Estimated by a model fitted to DFT

Im-3m W(100) on top of Fm-3m ThN(111) by surrogate r²SCAN+rVV10 → work of separation 4.1 J/m²
Fm-3m Cu(100) on top of Cmce Ga(111) by surrogate r²SCAN+rVV10 → work of separation 2.4 J/m²
Fm-3m Al(100) on Fm-3m RbBr(100) by surrogate r²SCAN+rVV10 (remark: this method failed a lab check: work of separation) → work of separation 0.2 J/m²
Cmcm ZrSi2(021) on top of R-3m Sb2Te2Se(0001) by surrogate r²SCAN+rVV10 (remark: this method failed a lab check: work of separation) → work of separation 0.5 J/m²
Fddd TiSi2(001) on P-421m BaS3(100) by surrogate r²SCAN+rVV10 (remark: this method failed a lab check: work of separation) → work of separation 1.8 J/m²
Pnma Pt2Ge3(100) on C2/m MgV2O6(001) by surrogate r²SCAN+rVV10 (remark: this method failed a lab check: work of separation) → work of separation 0.7 J/m²
P6422 TaSi2(0001) on Fm-3m Al(111) by surrogate r²SCAN+rVV10 → work of separation 3.3 J/m²
Pm-3n V3Sn(100) on top of I4_1/amd MoB(001) by surrogate r²SCAN+rVV10 → work of separation 4.1 J/m²
P4_2/nmc ZrO2(100) on top of Ibam Na3AgO2(001) by surrogate r²SCAN+rVV10 → work of separation 1.1 J/m²
P2_1/m TiS3(10-1) on top of R-3c Ga2O3(01-12) by surrogate r²SCAN+rVV10 → work of separation 0.5 J/m²
Fd-3m HfMo2(111) on R-3 CaSnO3(0001) by surrogate r²SCAN+rVV10 (remark: this method failed a lab check: work of separation) → work of separation 2.2 J/m²
Fm-3m Ag(110) on top of P-6m2 WN(10-12) by surrogate r²SCAN+rVV10 → work of separation 2.6 J/m²
Cd(0001) on C-ended Ti3AlC(111) (antiperovskite structure) by surrogate r²SCAN+rVV10 (remark: this method has passed no lab check, and failed one on pairs that react) → work of separation 1.9 J/m²
Fd-3m LaNi2(110) on top of Im-3m Fe(110) by surrogate r²SCAN+rVV10 → work of separation 3.4 J/m²
Cmc2_1 Ca3Ti2O7(110) on top of Fd-3m CoAl2O4(111) by surrogate r²SCAN+rVV10 → work of separation 1.9 J/m²
P4/mbm Ta3B2(100) on top of P6/mmm ZrB2(10-11) by surrogate r²SCAN+rVV10 → work of separation 4.3 J/m²